Estimated by a model fitted to DFT

When substitutional Ag on the Al sublattice paired with an O_N substitution in 2H-AlN is calculated with ML-estimated HSE06 (remark: shallow levels aren't counted), the ε(0/-1) referenced to the valence band edge is 1.62 eV.
When substitutional Sn on the Si site directly beside the C interstitial in 4H-SiC is calculated with ML-estimated HSE06 (remark: shallow levels aren't counted), the +1/0 level relative to the VBM is 1.65 eV.
When Cr at an interstitial site and the Na-on-Hf substitution on neighbouring sites in monoclinic HfO2 is calculated with ML-estimated HSE06 (remark: shallow levels aren't counted), the ε(0/-1) − E_V is 3.02 eV.
When a nearest-neighbor pair of an extra, interstitial B atom and a Sb_B substitution in h-BN (space group P63/mmc) is calculated with ML-predicted HSE06 (remark: shallow levels aren't counted), the +3/+1 level, VBM-referenced is 1.1 eV.
When a complex of the Hf vacancy and a vacancy on the Zr site in HfZrO4 (space group Pc) (an ordered alloy) is calculated with surrogate HSE06 (remark: shallow levels aren't counted), the thermodynamic -1/-2 level above the valence band is 1.58 eV.
When the nearest-neighbour configuration of one Sr atom in place of a host Ga atom and a vacancy on the Ga sublattice in wurtzite GaN (space group P63mc) is calculated with surrogate HSE06 (remark: shallow levels aren't counted), the ε(0/-1) − E_V is 1.58 eV.
When the Na_In-C_i complex in zinc-blende InP (space group F-43m) is calculated with estimated HSE06 (remark: shallow levels aren't counted), the ε(-1/-2) referenced to the valence band edge is 1.33 eV.
When the nearest-neighbour configuration of Re on the Zn sublattice and substitutional S on the O site in crystalline InGaZnO4, with Ga and Zn ordered in rows is calculated with ML-estimated HSE06 (remark: shallow levels aren't counted), the +4/+3 charge-state transition energy above the VBM is 1.01 eV.
We ran estimated HSE06 on Al on Ce's site next to Sc on Ce's site in fluorite CeO2 (remark: shallow levels aren't counted) and found that its +1/0 charge-state transition energy above the VBM is 0.94 eV.
We ran ML-predicted HSE06 on a single Sn interstitial paired with the Sc_Sn substitutional defect at nearest-neighbour distance in rutile SnO2 (space group P42/mnm) (remark: shallow levels aren't counted) and found that its transition level for +3/+1 relative to the VBM is 2.74 eV.
When the Fe_Al-V_O pair in α-Al2O3 (space group R-3c) is calculated with ML-predicted HSE06 (remark: shallow levels aren't counted), the ε(-1/-2) referenced to the valence band edge is 7.07 eV.
We ran ML-estimated HSE06 on Ba on Zr's site next to Ti on Zr's site in m-ZrO2 (remark: shallow levels aren't counted) and found that its transition level above valence band (0/-2) is 1.75 eV.
We ran ML-predicted HSE06 on a single Co interstitial directly beside the C_i defect in diamond cubic Si (space group Fd-3m) (remark: shallow levels aren't counted) and found that its energy of the +1/0 transition above the valence band top is 0.53 eV.
When interstitial Li and an extra O atom between lattice sites side by side in alpha-quartz SiO2 (space group P3221) is calculated with ML-HSE06 (remark: shallow levels aren't counted), the position of the 0/-1 level above the VBM is 3.18 eV.
When a complex of the Hf_Ga substitutional defect and the Si_Ga substitutional defect at nearest-neighbour separation in zinc-blende GaAs is calculated with ML-predicted HSE06 (remark: shallow levels aren't counted), the +2/+1 ionization level above the VBM is 1.32 eV.
When a complex of a Si_C substitution and interstitial Li in diamond is calculated with ML-estimated HSE06 (remark: shallow levels aren't counted), the 0/-1 thermodynamic level (from VBM) is 4.41 eV.